Values estimated by a neural network for real and hypothetical materials:

Q: What does ML-r2SCAN+rVV10 with HSE06 band edges give for an InGaN$_2$(010) [wurtzite (10-10)]/RbTbSe$_2$(10-14) junction (remark: 4f levels left out)?
A: The valence offset (film less substrate) is -0.26 eV.

Q: What does ML-r2SCAN+rVV10 with HSE06 band edges give for a LaInO$_3$(100)/MnPS$_3$(001) junction?
A: The valence offset (film less substrate) is 0.02 eV.